Estimates, from a fitted model

# ML-estimated enthalpy of formation [eV/atom]; ML-estimated melting temperature [K]; ML-estimated volume per atom [Å³ per atom]; ML-estimated total thermal conductivity [W/(m K)]; ML-estimated bulk modulus [GPa]
Ti0.7V1.3O3: -2.81 2104 10.3 6.1 174
As12S: -0.01 685 23 2.90 30.1
Co4Si3: -0.44 1504 11.5 17.3 199
Er0.25Ti0.75H1.5: -0.53 1382 9.1 15.8 112
Ag6Cr5La2O18: -1.75 1206 13.8 1.12 84
Au2Mg: -0.43 1314 17.2 129 108
PdTa2: -0.22 2172 16.8 24.1 216
Ca2FeO4 (Fd-3m): -2.58 1683 12.2 3.00 135
Ag8Cu5: 0.04 1184 15.0 323 118
Cu3BiSe3: -0.25 929 21 0.483 39.0
Fe2.805Co0.152Ni0.038O4: -1.67 1663 10.3 7.3 188
CoCrO8Os2: -1.42 1553 10.4 6.5 223
YCoS3: -1.40 1427 18.6 2.38 78
Mn2O: -1.16 1634 11.6 9.9 117
Dy2O5Re: -3.12 2227 13.0 3.11 171
Co7.66Mo5.34: -0.04 1602 12.6 13.6 242
TiNF: -2.43 1607 11.1 7.3 129
Sc2S2Te: -1.92 1742 24 3.40 52
KB6H4.8Si1.2: -0.27 837 12.2 3.06 22.0
As2Hg3S8: -0.19 781 24 0.82 25.9
Mg0.95Co0.05O: -3.01 2565 9.4 15.4 166
Lu3O3Sb: -3.03 2201 17.6 1.95 105
Ca3Zr2F14: -4.12 1237 15.4 2.94 49.6
Fe4Ir2S9: -0.54 1385 16.4 5.1 94
O10STe3Zn: -1.33 906 13.9 1.18 40.8
Tl2AgClF6: -1.59 681 16.6 0.65 36.3
CeSm3Fe3Ge2O15: -2.73 1698 12.9 2.70 141
As2Dy: -1.07 1633 22 5.5 80
Cl6H2NaYb: -1.77 625 22 1.17 17.3
AuGe4: 0.05 640 19.1 18.7 84
Zr5I3: -0.78 1775 27 3.57 39.5
Li2O7V2: -2.32 784 11.9 2.60 37.5